crystal	space group	case	method	result
K5AgI4	I4/m, No. 87	temperature: 300	ML-DFT-r2SCAN	direction-averaged phonon thermal conductivity of the isotopically pure crystal at 300 K from the Boltzmann transport equation with r2SCAN 0.66 W m⁻¹ K⁻¹
C7H6HgI2N2	P-1, No. 2	-	ML-DFT-r2SCAN	direction-averaged phonon thermal conductivity of the isotopically pure crystal at 300 K from the Boltzmann transport equation with r2SCAN 0.82 W m⁻¹ K⁻¹
ZnGa4As4S	Cm, No. 8	300 K	ML-r2SCAN+rVV10	k_L (no isotope scattering) 19.6 W m⁻¹ K⁻¹
Tl3YPu2Se6	C2/m, No. 12	300 K	ML-r2SCAN+rVV10	k_L (no isotope scattering) 1.01 W m⁻¹ K⁻¹
Na3AlO3	C2/m	at 300 K	ML-DFT-r2SCAN	k_L (no isotope scattering) 3.19 W m⁻¹ K⁻¹
Sm(OH)2Cl	Pnma	at 300 K	ML-DFT-r2SCAN	k_L (no isotope scattering) 4.0 W m⁻¹ K⁻¹
CsIAs	P-4m2, No. 115	-	ML-DFT-r2SCAN	direction-averaged phonon thermal conductivity of the isotopically pure crystal at 300 K from the Boltzmann transport equation with r2SCAN 0.285 W m⁻¹ K⁻¹
KGd2LiS4	Cmcm	at 300 K	ML-DFT-r2SCAN	k_L (no isotope scattering) 2.84 W m⁻¹ K⁻¹
LaBi6SbS12	P21/m, No. 11	300 K	ML-DFT-r2SCAN	k_L (no isotope scattering) 0.89 W m⁻¹ K⁻¹
Sr3YTlS6	R-3c, No. 167	300 K	ML-r2SCAN+rVV10	k_L (no isotope scattering) 1.47 W m⁻¹ K⁻¹
BaBi4O7	C2/c, No. 15	-	ML-DFT-r2SCAN	direction-averaged phonon thermal conductivity of the isotopically pure crystal at 300 K from the Boltzmann transport equation with r2SCAN 1.22 W m⁻¹ K⁻¹
Ba6N3H2I	P-3m1, No. 164	-	ML-DFT-r2SCAN	direction-averaged phonon thermal conductivity of the isotopically pure crystal at 300 K from the Boltzmann transport equation with r2SCAN 1.23 W m⁻¹ K⁻¹